Crystal; Symmetry; Case; Functional; Remark; Result
Cs2O(0001)/YAlO3(100) junction, fit 2; -; -; ML-r2SCAN+rVV10 with HSE06 band edges; -; valence band lineup (film measured from the substrate) 5.20 eV
(010) Hg2Ti3O8 surface; C2/c; from the bulk band edges; ML-HSE06; -; E_vac − E_VBM 7.67 eV
Ir3Ge7(100)/TiAl3(001) stack; -; -; ML-r2SCAN+rVV10; this method failed a lab check; work of separation W_sep 3.12 J/m²
YAlN2; Pna21; -; ML-r2SCAN; -; B_0 144 GPa
Cs2Sr2Dy2Se3S3; I4mm; -; ML-r2SCAN; -; E_form -2.15 eV per atom
La3Sb2B; Fddd; -; ML-r2SCAN+rVV10; -; B_0 56 GPa
HfTe2–1L-BiOCl interface; -; -; ML-r2SCAN+rVV10; -; rigid work of separation 0.20 J/m²
I41/amd YPO4(110) on F-43m BAs(110); -; -; ML-r2SCAN+rVV10 with HSE06 band edges; -; valence band lineup (film measured from the substrate) -4.49 eV
Sr7Ba3O2; I4/mmm; -; ML-r2SCAN; -; electron-phonon resistivity at 300 K 53 μΩ·cm
Mg(0001)–1L-PtTe2 interface; -; -; ML-r2SCAN+rVV10 with HSE06 band edges; this method failed a lab check; n-SBH 0.85 eV
RbCaF3(110)/AlP(110) stack; -; -; ML-r2SCAN+rVV10; this method failed a lab check; work of separation W_sep 1.35 J/m²
ZrPdTl; P-62m; -; ML-r2SCAN; -; predicted band gap 0.00 eV
Ru(0001) in contact with Al-ended Ti3AlC2(0001); -; -; ML-r2SCAN+rVV10; this method failed a lab check; work of separation W_sep 4.61 J/m²
Ga5Ge2; Cm; -; ML-r2SCAN; -; high-frequency dielectric constant 20.2
(10-11) Ca3TeSe2 surface; P63/mmc; from the bulk band edges; ML-r2SCAN+rVV10; -; E_vac − E_VBM 4.47 eV
Sc7Sb7Pb14WO45; Imm2; -; ML-r2SCAN; without LO-TO splitting; ω_max(Γ) 792 cm⁻¹
SrY2Mg3Mn4F24; C2/c; evaluated at temperature T = 300 K; ML-r2SCAN+U; -; monoisotopic lattice thermal conductivity 1.44 W m⁻¹ K⁻¹
a-Se49Ge40Si11; -; -; an ML model of a learned potential; -; density (d) 4.27 g/cm3
Mg3In2BiClF10; Pbcm; -; ML-r2SCAN+rVV10; -; predicted band gap 2.53 eV
hexagonal CdSe(10-10)/La2SiO5(010) stack, fit 2; -; -; ML-r2SCAN+rVV10; this method failed a lab check; work of separation W_sep 0.65 J/m²
Fr4Zn3NiAg2F14; I4/mmm; -; ML-r2SCAN+U; -; m_e* 0.48 m₀
EuLaCuCoO6; Pc; -; ML-r2SCAN+rVV10; -; shear modulus G 77 GPa
Ba3BiSb; P21/c; -; ML-r2SCAN+rVV10; -; hole mass 1.82 m₀
a-Se37Ge23Te18Si13Sb9; -; -; ML-r2SCAN+D3; a learned potential made the glass; formation energy -0.13 eV per atom